Estimates for ideal, clean interfaces

HoRh(110) grown on IrO2(110) by ML-estimated r²SCAN+rVV10 → interface separation energy 4.03 J m⁻²
Zr3O(10-11) grown on Ti2GaC(0001) by ML-estimated r²SCAN+rVV10 → interface separation energy 3.01 J m⁻²